Surrogate-model predictions

ML-predicted r2SCAN+rVV10 predicts that RuO$_2$ (100)/PbTe (100) (remark: this method failed a lab check: work of separation) has a work of interfacial separation of 0.74 J/m^2.
ML-predicted r2SCAN+rVV10 predicts that Ga (001)/Pd (100) has a work of interfacial separation of 4.14 J/m^2.
ML-predicted r2SCAN+rVV10 predicts that R-3m PtCoO2(0001) on I-42d ZnSnSb2(110) (remark: this method failed a lab check: work of separation) has a work of interfacial separation of 3.65 J/m^2.
ML-predicted r2SCAN+rVV10 gives CaMg$_2$Sb$_2$ (0001)/AgBr (100) a work of interfacial separation of 0.92 J/m^2.
ML-predicted r2SCAN+rVV10 gives HfN (100)/MgCl$_2$ (0001) (remark: this method failed a lab check: work of separation) a work of interfacial separation of 0.59 J/m^2.
ML-predicted r2SCAN+rVV10 gives BaSrTi$_2$O$_6$ (110) [perovskite (100)]/La$_3$TaO$_7$ (100) a work of interfacial separation of 1.68 J/m^2.
ML-predicted r2SCAN+rVV10 predicts that PtSn (10$\bar{1}$1)/MgGeAs$_2$ (001) (remark: this method failed a lab check: work of separation) has a work of interfacial separation of 1.94 J/m^2.
ML-predicted r2SCAN+rVV10 predicts that Pm-3m Ni3Si(110) on Cmcm FeAl6(001) has a work of interfacial separation of 4.93 J/m^2.
ML-predicted r2SCAN+rVV10 predicts that P63/mmc Nb4AlC3(0001) on I41/a SrAu2O4(112) (remark: this method failed a lab check: work of separation) has a work of interfacial separation of 5.48 J/m^2.
ML-predicted r2SCAN+rVV10 gives V$_6$C$_5$ (0001)/Ag (111) a work of interfacial separation of 2.76 J/m^2.
ML-predicted r2SCAN+rVV10 gives Li (110)/Mo$_3$Al$_2$C (110) a work of interfacial separation of 2.52 J/m^2.
ML-predicted r2SCAN+rVV10 gives CuAl (001)/Hf (10$\bar{1}$1) a work of interfacial separation of 3.55 J/m^2.
ML-predicted r2SCAN+rVV10 gives InTe (111)/LuRh$_2$ (100) a work of interfacial separation of 2.6 J/m^2.
ML-predicted r2SCAN+rVV10 gives HfB$_{12}$ (100)/TaNi$_2$ (001) a work of interfacial separation of 5.55 J/m^2.
ML-predicted r2SCAN+rVV10 gives Ta$_2$Ni (110)/ScAl$_3$ (100) a work of interfacial separation of 3.97 J/m^2.
ML-predicted r2SCAN+rVV10 predicts that a Sr (001) coating on Ni$_2$B (101) (remark: this method has passed no lab check, and failed one on pairs that react) has a work of separation (WoS) of 2.34 J/m^2.
ML-predicted r2SCAN+rVV10 predicts that Fd-3m HfMo2(111) on F-43m CdTe(111)B (remark: this method failed a lab check: work of separation) has a work of interfacial separation of 2.6 J/m^2.
ML-predicted r2SCAN+rVV10 predicts that Fm-3m Pt(100) on Fm-3m LaN(100) (remark: this method failed a lab check: work of separation) has a work of interfacial separation of 2.66 J/m^2.
ML-predicted r2SCAN+rVV10 gives a Ce (111) coating on WO$_3$ (010) (remark: this method failed a lab check: a work of adhesion's change between two substrates) a work of separation (WoS) of 3.06 J/m^2.
ML-predicted r2SCAN+rVV10 predicts that a Zr (0001) coating on Mo$_2$B (101) (remark: this method has passed no lab check, and failed one on pairs that react) has a work of separation (WoS) of 4.75 J/m^2.
ML-predicted r2SCAN+rVV10 gives Pm-3m TbHg(100) on Pm-3m AuZn(111) a work of interfacial separation of 2.87 J/m^2.
ML-predicted r2SCAN+rVV10 predicts that a CuAu (101) coating on TaSi$_2$ (10$\bar{1}$1) (remark: this method has passed no lab check, and failed one on pairs that react) has a work of separation (WoS) of 2.75 J/m^2.
ML-predicted r2SCAN+rVV10 gives SnTe (111)/Li$_3$As (0001) a work of interfacial separation of 0.7 J/m^2.
ML-predicted r2SCAN+rVV10 gives Bi$_2$Te$_2$Se (0001)/SrMg$_2$Bi$_2$ (0001) a work of interfacial separation of 0.36 J/m^2.